Sc<sub>4</sub>Cu<sub>3</sub>Ir<sub>2</sub> [C2/m, #12] was studied in ML-r2SCAN, where its least unscreened plasma energy over polarisations equals 3.01 eV.
Nb2O4F [Cc] was studied in ML-HSE06, where its refractive index equals 2.36.
K<sub>3</sub>SiPo<sub>3</sub> [C2/c, #15] was studied in ML-r2SCAN+rVV10 shifted to the HSE06 gap, where its refractive index at 589 nm equals 2.95.
SrAl<sub>2</sub>Hf<sub>2</sub>O<sub>8</sub> [P-3, #147] was studied in ML-r2SCAN, where its strongest infrared line equals 703 cm-1.
InAu3O6 [C2/m] (at 300 K) was studied in ML-r2SCAN+U, where its median speed (heat carriers) equals 2.55 km/s.
BaZn<sub>2</sub>N<sub>2</sub> [P-3m1, #164] was studied in ML-r2SCAN + SOC, where its conduction spin splitting equals 0.0 meV.
Within ML-r2SCAN+rVV10, Pm-3n V3Si(111) on Pm-3m NdCd(100) is found to have a contact potential of 0.87 eV.
LuIrO<sub>4</sub>(011) surface [Pnnm, #58] was studied in ML-r2SCAN, where its estimated gap at face equals 0.00 eV.